Estimates, from a fitted model

Inset: NaSn2N3; ML-estimated band gap = 1.74 electron volts.
Inset: CaNb$_2$P$_2$O$_{11}$; ML-estimated band gap = 3.48 electron volts.